# Values estimated by a neural network for known or invented materials

[ML-r2SCAN+rVV10 with HSE06 band edges] cubic ZrC(100) on a low-BaSi2O5(100) substrate (remark: this method failed a lab check): n-type Schottky barrier = 2.82 eV
[ML-r2SCAN] perovskite VYO3 (Pnma), neutral oxygen vacancy defect (Va(O)), O-rich: ΔEf = 6.25 eV
[ML-HSE06] double perovskite lanthanum zinc titanate, sulfur at the oxygen position (S(O)) (remark: further charges may be stable): trap level Et − Ev (+1/0) = 1.05 eV
[ML-r2SCAN+rVV10] barium hexaselenohypodiphosphate (P2_1/c): predicted band-gap energy = 2.61 eV
[ML-r2SCAN] Sr2SiO4 (P-3m1): ε∞ (r2SCAN) = 2.89
[ML-r2SCAN] NbLu2NaO6 (P-3m1): predicted band-gap energy = 3.30 eV
[ML-r2SCAN, quasi-harmonic to first order] InCo4As3 (Pmma): r2SCAN-calculated average linear thermal expansivity at room temperature = 12.6 ppm/K
[ML-r2SCAN] Sn3Cu5Ba(131) (Cmcm): γ_surf = 0.86 J m⁻²
[an ML model of a learned potential] melt-quenched amorphous YSiAlON (16.8 at.% Y, 14.8 at.% Si, 8.4 at.% Al, 45 at.% O and 15 at.% N): mass density (ρ) = 3.94 g/cm3
[ML-r2SCAN+rVV10 with HSE06 band edges] ML PbI2 in contact with NiAl(110) (remark: this method failed a lab check): n-type Schottky barrier = 0.47 eV
[ML-r2SCAN+rVV10] boron oxide(010) (Cmc2_1): γ_surf = 0.80 J m⁻²
[ML-r2SCAN+rVV10 with HSE06 band edges] ML SnO in contact with Os(10-10) (remark: this method failed a lab check): n-type Schottky barrier = 1.95 eV
[ML-r2SCAN with HSE06's shift] melt-quenched amorphous silicon zirconium boron oxide (Si0.66Zr0.27B0.07O1.965) (remark: a learned potential made the glass; this method failed a lab check): predicted optical gap E_opt from Tauc extrapolation = 5.91 eV
[ML-HSE06] silver zinc phosphate (P2_1/c), titanium at the zinc position (Ti(Zn)) (remark: further charges may be stable): trap level Et − Ev (+1/0) = 2.81 eV
[ML-r2SCAN] Al15Ir8Pt8Rh (R3): predicted band-gap energy = 0.00 eV
[ML-r2SCAN] SbCu(100) (Pm-3m): adsorption energy E_ads of H at the r2SCAN level = 0.23 eV
[ML-r2SCAN] Tc3Os in contact with a-Al2O3, with 4.5 interfacial O atoms per nm² (remark: a learned potential made the glass; this method failed a lab check): metal gate effective work function = 4.90 eV
[ML-r2SCAN with hybrid band edges, after melting in r2SCAN] a-Hf0.6Al0.4O1.8/Ge insulator-semiconductor interface (remark: this method failed a lab check): ΔEc (Hf0.6Al0.4O1.8 relative to Ge) = 2.86 eV
[ML-r2SCAN+rVV10] melt-quenched amorphous NbON (32.5 at.% Nb, 39.8 at.% O and 27.7 at.% N) (remark: a learned potential made the glass): Young's modulus (Y) = 119 GPa
[ML-r2SCAN+rVV10] P-3m1 Nd2O2S(01-11) on R-3m RbDyS2(0001) (remark: this method failed a lab check): separation work = 0.19 J m⁻²
[ML-r2SCAN] Ti2GaB (P63/mmc) (remark: without LO-TO splitting): ω_max(Γ) = 635 cm⁻¹
[ML-HSE06] AgIn2SbTe2 (Cmc21): predicted band-gap energy = 0.58 eV
[ML-r2SCAN] Pt2Ni9Sb (P-3m1): shear elastic modulus = 80 GPa
[ML-r2SCAN+rVV10 with HSE06 band edges] monolayer ZrSe2 on Ir(111) (remark: this method failed a lab check): n-type Schottky barrier = 0.47 eV